Surrogate-model predictions

- ZnSe (space group F-43m), 0 state of S atom at an interstitial site, zinc-blende: ML-estimated r2SCAN migration barrier 0.66 eV
- bulk 2H-WSe2, Ti at a site normally held by W next to one H atom in an interstitial position: ML-estimated HSE06 binding energy at E_F = mid-gap 1.05 eV
- bixbyite In2O3, Pd atom at an interstitial site in the +1 charge state: surrogate HSE06 migration barrier 0.62 eV
- w-AlN, extra, interstitial N atom beside As at a N site: ML-predicted HSE06 association energy for As_N(0) + N_i(-1) → As_N–N_i(-1) 0.32 eV
- GeO2 (space group P42/mnm), interstitial Fe diffusion, rutile, charge +3: estimated r2SCAN diffusion barrier 0.77 eV
- CaF2 (space group Fm-3m), substitutional Cu on the Ca sublattice diffusing with a Ca vacancy carrying total charge -2, fluorite-type: ML-predicted HSE06 rate-limiting migration barrier 1.79 eV
- wurtzite ZnO (space group P63mc), one Ni atom in an interstitial position in the first coordination shell of a vacant Zn site: surrogate HSE06 defect-pair binding energy for v_Zn(-1) + Ni_i(+1) → v_Zn–Ni_i(0) 3.58 eV
- cubic Sc2O3 (space group Ia-3), In_Sc-N_i complex: estimated HSE06 complex binding energy, In_Sc(0) + N_i(+1) → In_Sc–N_i(+1) 0.14 eV
- C (space group Fd-3m), Mo migration by the interstitial mechanism, diamond-cubic, charge +2: ML-predicted HSE06 migration barrier 3.34 eV
- molybdenite (MoS2) (space group P63/mmc), complex of a niobium atom occupying a molybdenum site and a missing molybdenum atom: ML-estimated HSE06 energy lowering upon pairing, Nb_Mo(-1) + v_Mo(0) + h⁺ → Nb_Mo–v_Mo(0) 0.34 eV
- Pt (space group Fm-3m), vacancy-mediated Ga diffusion, fcc, on Pt's site, paired with a vacancy of Pt: ML-estimated r2SCAN kinetic barrier to long-range diffusion 1.23 eV
- sinoite (Si2N2O), Ti on the Si sublattice and Mg substituting for Si on neighbouring sites: ML-predicted HSE06 pair binding energy (Mg_Si(-1) + Ti_Si(0) → Mg_Si–Ti_Si(-1)) 0.44 eV
- monoclinic HfO2, nearest-neighbour pair of the Li_i defect and Si substituting for Hf: ML-predicted HSE06 charge-conserving binding energy for Si_Hf(-2) + Li_i(+1) → Si_Hf–Li_i(-1) 1.45 eV
- AlAs, interstitial Sb in the -1 charge state, zinc-blende: ML-estimated r2SCAN activation energy for migration 0.96 eV
- rhombohedral perovskite LaAlO3, substitutional Be on the La site immediately neighbouring Ca at a site normally held by La: ML-predicted HSE06 binding energy (positive if they attract) (Be_La(+2) + Ca_La(-1) → Be_La–Ca_La(+1)) 0.6 eV
- GaSb (space group F-43m), P migration by the vacancy mechanism, zinc-blende, on Ga's site, paired with a vacancy of Ga, charge -1: ML-estimated r2SCAN long-range migration barrier 1.99 eV
- SiGe, ordered as zinc blende (the real alloy is random), nearest-neighbor pair of a K interstitial and F at a Ge site: ML-HSE06 binding energy (positive if they attract) (Fermi level at mid-gap) 0.89 eV
- Si3N4, interstitial Au with charge 0, β-phase: estimated r2SCAN migration barrier 0.23 eV
- crystalline InGaZnO4, with Ga and Zn ordered in rows, nearest-neighbor pair of a F atom at an interstitial site and a Mg atom occupying an In site: ML-predicted HSE06 fixed-charge binding energy (q = -1) 0.47 eV
- zinc-blende InP, complex of substitutional Li on the In site and Mg at a site normally held by In at nearest-neighbour separation: ML-estimated HSE06 (remark: shallow levels aren't counted) 0/-1 level, VBM-referenced 0.16 eV
- SiC (space group P63mc), Zr hopping via vacancies, 4H, on Si's site, paired with a vacancy of Si, charge 0: ML-predicted r2SCAN rate-limiting migration barrier 5.07 eV
- rutile TiO2, N_O-Sn_Ti complex: surrogate HSE06 binding energy associated with N_O(+4) + Sn_Ti(0) → N_O–Sn_Ti(+4) 0.01 eV
- β-Ga2O3, nearest-neighbor pair of substitutional tin on the gallium sublattice and lanthanum substituting for gallium: ML-HSE06 (remark: shallow levels aren't counted) +2/+1 level below the conduction band minimum 3.86 eV
- quartz (SiO2) (space group P3221), nearest-neighbor pair of substitutional Hf on the Si sublattice and Be at a Si site: ML-predicted HSE06 energy lowering upon pairing, Be_Si(0) + Hf_Si(0) → Be_Si–Hf_Si(0) 1.21 eV